Output of a DFT surrogate for materials that may not exist (not calculations)

formula  symmetry  functional  Debye temp. [K]
Pd₇ZnAs₂ (palladium zinc arsenide)  Im3̄m, no. 229  ML-r²SCAN  276